Machine-learning estimates for materials that may not exist (not calculations).

β-WP2(010) with a hexagonal TaB2(10-11) overlayer
functional: ML-r2SCAN+rVV10
ΔΦ (TaB2 relative to WP2): -0.5 eV

tetragonal Mo3B2(100) with a cubic VN(100) overlayer
functional: ML-r2SCAN+rVV10
ΔΦ (VN relative to Mo3B2): -0.5 eV

CsCl-type SmRh(100) with an orthorhombic Pd3Te2(021) overlayer
functional: ML-r2SCAN+rVV10
ΔΦ (Pd3Te2 relative to SmRh): 0.8 eV

cubic Fe4N(100) with a tetragonal CoGa3(001) overlayer
functional: ML-r2SCAN+rVV10
ΔΦ (CoGa3 relative to Fe4N): 0.3 eV

L12 NbIr3(111) with a monoclinic TaSb2(10-1) overlayer
functional: ML-r2SCAN+rVV10
ΔΦ (TaSb2 relative to NbIr3): -0.4 eV

C2/m TaAs2(100) on P63/mmc Ru(0001), fit 3
functional: ML-r2SCAN+rVV10
ΔΦ (TaAs2 relative to Ru): -0.1 eV

marcasite-type NiSb2(010) with a bcc V(100) overlayer
functional: ML-r2SCAN+rVV10
ΔΦ (V relative to NiSb2): -0.9 eV

TmTi8O7(010) [Cmmm] with a C15 NdMg2(111) overlayer
functional: ML-r2SCAN+rVV10
ΔΦ (NdMg2 relative to TmTi8O7): 0.1 eV

delafossite PtCoO2(01-12) with a perovskite Ti3AlC(100) overlayer
functional: ML-r2SCAN+rVV10
ΔΦ (Ti3AlC relative to PtCoO2): -0.8 eV

hexagonal V2AlC(0001) with a tetragonal YB4(100) overlayer
functional: ML-r2SCAN+rVV10
ΔΦ (YB4 relative to V2AlC): -1.0 eV

monoclinic HfTe3(001) with a trigonal SiTe2(0001) overlayer, fit 2
functional: ML-r2SCAN+rVV10
ΔΦ (SiTe2 relative to HfTe3): 0.1 eV

tetragonal TiAl3(112) with a cubic YZn(111) overlayer
functional: ML-r2SCAN+rVV10
ΔΦ (YZn relative to TiAl3): -0.5 eV

rhombohedral LiPb(01-12) with an α-Ga(001) overlayer
functional: ML-r2SCAN+rVV10
ΔΦ (Ga relative to LiPb): 0.6 eV

P6/mmm NbAu2(11-20) on Fm-3m TaN(100)
functional: ML-r2SCAN+rVV10
ΔΦ (NbAu2 relative to TaN): 2.0 eV

orthorhombic Ni2Ge(100) with a body-centered tetragonal In(110) overlayer, fit 2
functional: ML-r2SCAN+rVV10
ΔΦ (In relative to Ni2Ge): -0.6 eV

tetragonal Ni3P(100) with a hexagonal Nb2GaC(0001) overlayer, fit 2
functional: ML-r2SCAN+rVV10
ΔΦ (Nb2GaC relative to Ni3P): 0.0 eV

TiSi2(010) [Cmcm] with a tetragonal Sn(100) overlayer
functional: ML-r2SCAN+rVV10
ΔΦ (Sn relative to TiSi2): 0.3 eV

cubic LaRh2(100) with a cubic YB12(111) overlayer
functional: ML-r2SCAN+rVV10
ΔΦ (YB12 relative to LaRh2): 2.3 eV

Pnma Ni2Ge(001) on Cmcm BaPd(010)
functional: ML-r2SCAN+rVV10
ΔΦ (Ni2Ge relative to BaPd): 2.6 eV

hexagonal Hf(0001) with an orthorhombic VB(010) overlayer
functional: ML-r2SCAN+rVV10
ΔΦ (VB relative to Hf): -0.5 eV

Pm-3m TbHg(100) on P21/c Co2Al9(101)
functional: ML-r2SCAN+rVV10
ΔΦ (TbHg relative to Co2Al9): -0.9 eV

tetragonal W2B(211) with a NiAs-type RhTe(10-11) overlayer
functional: ML-r2SCAN+rVV10
ΔΦ (RhTe relative to W2B): -0.3 eV

tetragonal InBi(102) with a B2 ErMg(110) overlayer
functional: ML-r2SCAN+rVV10
ΔΦ (ErMg relative to InBi): -0.3 eV

cubic LaSe(100) with an orthorhombic ZrGe2(010) overlayer
functional: ML-r2SCAN+rVV10
ΔΦ (ZrGe2 relative to LaSe): 2.4 eV

tetragonal Ni3P(110) with a fcc Ag(100) overlayer
functional: ML-r2SCAN+rVV10
ΔΦ (Ag relative to Ni3P): -0.5 eV

I4/mcm Zr2Si(001) on P6/mmm NbB2(0001), fit 3
functional: ML-r2SCAN+rVV10
ΔΦ (Zr2Si relative to NbB2): -1.2 eV

L12 CuAu3(111) with a NiAs-type RhTe(10-10) overlayer
functional: ML-r2SCAN+rVV10
ΔΦ (RhTe relative to CuAu3): -0.4 eV

cubic HfN(100) with a tetragonal Hf2Si(001) overlayer
functional: ML-r2SCAN+rVV10
ΔΦ (Hf2Si relative to HfN): 2.2 eV

cubic ScPt(111) with a tetragonal YSi2(001) overlayer
functional: ML-r2SCAN+rVV10
ΔΦ (YSi2 relative to ScPt): 0.5 eV

CsCl-type HoHg(110) with a fcc Pt(100) overlayer
functional: ML-r2SCAN+rVV10
ΔΦ (Pt relative to HoHg): 2.0 eV

bcc Cr(100) with a hexagonal La(0001) overlayer
functional: ML-r2SCAN+rVV10
ΔΦ (La relative to Cr): -0.4 eV

Fm-3m LaH2(111) on Fm-3m LaSe(100)
functional: ML-r2SCAN+rVV10
ΔΦ (LaH2 relative to LaSe): 0.3 eV